A fitted model's guesses for real and hypothetical materials (not first-principles results):

With ML-r²SCAN+rVV10 and r²SCAN, we obtain for BiInSe₃ in Cmc2₁ a hole effective mass including the polaron correction of 0.82 m0. With ML-r²SCAN+rVV10 and r²SCAN, we obtain for CdInGaTe2Se2 in C2 a hole effective mass including the polaron correction of 0.40 m0. Calculations on GaGePSe in P3m1 with ML-r²SCAN+rVV10 and r²SCAN yield a hole effective mass including the polaron correction of 0.344 m0. With ML-r²SCAN+rVV10 and r²SCAN, we obtain for Zn₃Sr₈BaTe₁₂ in P1̄ a hole effective mass including the polaron correction of 0.91 m0. Calculations on Cd₃ThTe₂O₇ in P1 with ML-DFT-r2SCAN yield a hole effective mass including the polaron correction of 2.39 m0. Calculations on Ga₂SrO₄ in Fddd with ML-DFT-r2SCAN yield a hole effective mass including the polaron correction of 8.1 m0. Calculations on Tl₂Se₃ in I4₁md with ML-r²SCAN+rVV10 and r²SCAN yield a hole effective mass including the polaron correction of 0.95 m0. With ML-r²SCAN+rVV10 and r²SCAN, we obtain for CaHgCd2Se4 in I-42m a hole effective mass including the polaron correction of 1.28 m0.